# Learned estimates of DFT results for materials that may not exist

Calculations on Ca2AsP (P-6m2) with ML-HSE06 yield a high-frequency dielectric constant of 7.67.
With ML-r2SCAN, we obtain for a dilute Mn solute in Ta (Im-3m) a ΔH_sol (elemental solute reference) of 0.27 eV.
With ML-r2SCAN, we obtain for Sc2CuAl3 (R-3m) a bulk resistivity at room temperature of 16.8 μΩ·cm.
With ML-r2SCAN, we obtain for the (11-28) face of hexagonal ScCo3Ga2 intermetallic (P6/mmm) a WF of 4.27 eV.